# Values estimated by a neural network for materials that may not exist (not first-principles results)

crystal  symmetry  case  functional  remark  result
amorphous SiAsSe (atomic ratio Si:As:Se = 5:42:53)  -  -  an ML model of a learned potential  -  volumetric mass density 4.07 g/cm³
Al  Fm-3m  dilute Cr solute  ML-r2SCAN  -  ΔH_sol (elemental solute reference) -0.38 eV
La9Th3MgCu3Pd8  P1  -  ML-PBEsol  -  resistivity ρ at 300 K 132 micro-ohm cm
Al4Ga2Bi3N3O9  P1  -  ML-r2SCAN  -  G-modulus 48.6 GPa
amorphous SiO2/HfO2 with a mixed-oxide dipole layer (75% Tl, 25% Ta)  -  -  ML-r2SCAN  a learned potential made the glass; this method failed a lab check; the HfO2 is largely crystalline  threshold-voltage change (ΔVTH) -0.969 V
Cu2CoMn3(PO4)6  P1  -  ML-r²SCAN+U  -  bulk elastic modulus 138 GPa
KGd(SiO3)F2  Fddd  (011) surface  ML-r2SCAN  -  ionization potential 5.43 eV
La2In4Ag5Ru5  Cmmm  (331) surface  an ML model of the study of adsorption in HSE06 (starting from r²SCAN's structures)  -  E_ads of H2O (HSE06) -0.69 eV